Machine-learning estimates, not calculations

According to ML-estimated HSE06, a complex of interstitial hydrogen and a nitrogen interstitial in α-quartz SiO2 (remark: shallow levels aren't counted) has a transition level below conduction band (0/-2) of 0.64 eV. According to ML-HSE06, the nearest-neighbour pair of Re on the Sc sublattice and C substituting for O in bixbyite Sc2O3 (remark: shallow levels aren't counted) has an energy of the +3/+2 transition below the conduction band bottom of 3.35 eV. At the estimated HSE06 level, the Zr-on-Hf substitution directly beside substitutional Ba on the Hf site in polar orthorhombic HfO2 (remark: shallow levels aren't counted) shows a CBM-referenced depth of ε(0/-2) of 4.59 eV. According to surrogate HSE06, a nearest-neighbor pair of a K_i interstitial and interstitial C in 4H-SiC in P63mc (remark: shallow levels aren't counted) has a transition level below conduction band (+3/+2) of 2.86 eV. At the ML-estimated HSE06 level, a F_O substitution next to substitutional Se on the O sublattice in monoclinic ZrO2 in P21/c (remark: shallow levels aren't counted) shows a 0/-1 transition level relative to the CBM (downward) of 0.1 eV.